Estimates, from a fitted model

For each compound: ML-estimated lattice constant a [Å]; ML-estimated bulk modulus [gigapascals]; ML-estimated shear modulus [GPa]; ML-estimated thermal conductivity [W/(m K)]
rhombohedral AsPbH$_{3}$C$_{2}$O$_{3}$ (R$\bar{3}$, no. 148): 10.86 18.4 10.5 1.45
tetragonal Se$_{5}$F$_{22}$O$_{4}$ (I4$_{1}$/a, no. 88): 7.83 9.2 5.8 1.20
Zn4B5.4N0.6O13 (I-43m): 9.90 179 79 7.8
MgCuO₂ (Fm-3m): 4.219 137 84 10.5
CsGaSi2S6 (I41/acd): 9.93 22.0 13.4 1.19
cubic K$_{2}$NiGe$_{3}$O$_{8}$ (P4$_{3}$32, no. 212): 9.22 82 35.7 2.47
hexagonal Ti$_{4}$SnC$_{3}$ (P6$_{3}$/mmc, no. 194): 3.006 184 125 36.5
tetragonal LaAg$_{0.25}$Au$_{0.75}$Sb$_{2}$ (P4/nmm, no. 129): 4.460 74 31.6 15.6